Surrogate-model predictions

## zinc-blende SiGe (F-43m), Ca on Ge's site next to Sc on Si's site, an ordered alloy
ML-HSE06 results
binding energy (positive if they attract) (Ca_Ge(+1) + Sc_Si(-1) + h⁺ → Ca_Ge–Sc_Si(+1)): 0.91 eV

## silicon, B substituting for Si as a nearest neighbour of Ag on the Si sublattice
ML-predicted HSE06 results
E_B (neutral): 0.8 eV

## cubic InP (F-43m), single La atom replacing In paired with Ga occupying one P site at nearest-neighbour distance
ML-HSE06 results
remark: shallow levels aren't counted
0/-1 level below the conduction band minimum: 0.47 eV

## wurtzite AlN (P63mc), Sc_Al-Ta_Al pair
surrogate HSE06 results
binding energy of the +2 complex: 0.06 eV

## zinc-blende GaAs, substitutional B on the Ga site paired with the Cd_Ga substitutional defect at nearest-neighbour distance
ML-estimated HSE06 results
Fermi-level-dependent binding energy at the conduction band's bottom: 0.11 eV

## 4H-SiC, Sr on the C sublattice in the first coordination shell of B on the Si sublattice
ML-estimated HSE06 results
remark: shallow levels aren't counted
ε(+3/+1) − E_V: 0.67 eV

## β-Ga2O3, B on Ga's site next to interstitial C
ML-predicted HSE06 results
remark: shallow levels aren't counted
transition level above valence band (+3/+2): 0.37 eV

## α-quartz SiO2, Al on Si's site next to interstitial O
ML-predicted HSE06 results
complex binding energy for total charge +1: 1.71 eV

## ZrO2 (P21/c), Al in interstitial configuration with charge +1, monoclinic
estimated HSE06 results
diffusion barrier: 2.42 eV

## α-Al2O3, C on Al's site next to interstitial Cu
ML-predicted HSE06 results
reaction energy gain for C_Al(+1) + Cu_i(+2) → C_Al–Cu_i(+3): 0.57 eV

## alpha-quartz GeO2 (P3121), complex of phosphorus substituting for germanium and a potassium interstitial
estimated HSE06 results
neutral complex dissociation energy: 2.9 eV

## rock-salt TaC, Fe_Ta with a neighbouring V_Ta
ML-estimated r2SCAN results
activation energy for migration: 4.49 eV

## tetragonal SrTiO3, W replacing a Sr atom beside a Fe_Ti substitution
surrogate HSE06 results
defect-pair binding energy for Fe_Ti(-2) + W_Sr(0) → Fe_Ti–W_Sr(-2): 0.29 eV

## HfSiO4 (I41/amd), vacancy on the O sublattice with the Mo_Si substitutional defect as its nearest neighbour
ML-predicted HSE06 results
binding energy evaluated at the valence band's top: -1.16 eV

## hexagonal La2O3 (P-3m1), substitutional Mg on the La site and an extra Cu atom between lattice sites side by side
estimated HSE06 results
remark: shallow levels aren't counted
charge transition level (0/-2) below the conduction band minimum: 0.6 eV

## zinc-blende GaP, nearest-neighbour configuration of Mn substituting for Ga and one Li atom in an interstitial position
ML-predicted HSE06 results
remark: shallow levels aren't counted
ε(0/-1) referenced to the valence band edge: 1.72 eV

## monoclinic HfO2, Re_Hf-S_O complex
estimated HSE06 results
remark: shallow levels aren't counted
transition level for +3/+2 relative to the VBM: 2 eV

## β-Si3N4, complex of La substituting for Si and substitutional P on the Si sublattice
surrogate HSE06 results
binding energy (positive if they attract) (La_Si(-1) + P_Si(+1) → La_Si–P_Si(0)): 1.08 eV

## diamond-cubic Ge, vanadium interstitial paired with indium on a lattice site
ML-HSE06 results
binding energy of the complex for In_Ge^{1-} + vanadium_i^{2+} ⇌ (In_Ge–vanadium_i)^{1+} (> 0 is attractive): 0.81 eV

## C (Fd-3m), P on C's site next to Sr on C's site
ML-estimated HSE06 results
remark: shallow levels aren't counted
ε(0/-1) referenced to the valence band edge: 2.99 eV

## zinc-blende AlAs (F-43m), complex of a copper atom occupying an aluminum site and titanium on the aluminum site
surrogate HSE06 results
pair binding energy (Cu_Al(-2) + Ti_Al(0) → Cu_Al–Ti_Al(-2)): 0.09 eV

## rutile SnO2, complex of the Be_Sn substitutional defect and B substituting for Sn at nearest-neighbour separation
estimated HSE06 results
fixed-charge binding energy for B_Sn(-1) + Be_Sn(-2) → B_Sn–Be_Sn(-3): -0.54 eV

## GaSb (F-43m), Hf migration by the vacancy mechanism, zinc-blende, on Ga's site, paired with a vacancy of Ga, charge -2
ML-predicted r2SCAN results
migration energy: 1.9 eV

## LaAlO3, Cr in interstitial configuration in charge state 0, rhombohedral
estimated HSE06 results
migration barrier: 1.26 eV

## bixbyite In2O3, sulfur at an oxygen site beside nitrogen in place of one oxygen atom
surrogate HSE06 results
remark: shallow levels aren't counted
transition level above valence band (+1/-1): 2.43 eV

## zinc-blende ZnS, F at a site normally held by S in the first coordination shell of the Na_i defect
ML-HSE06 results
binding energy (positive if they attract) (between neutral defects): 1.88 eV

## crystalline InGaZnO4, with Ga and Zn ordered in rows, single Si atom replacing O next to an interstitial F atom
ML-HSE06 results
remark: shallow levels aren't counted
0/-1 level, VBM-referenced: 2.37 eV

## HfZrO4 (Pc), nearest-neighbor pair of Ti at a Hf site and a Sr atom occupying a Hf site, an ordered alloy
ML-predicted HSE06 results
remark: shallow levels aren't counted
(0/-2) level measured from the valence band maximum: 1.36 eV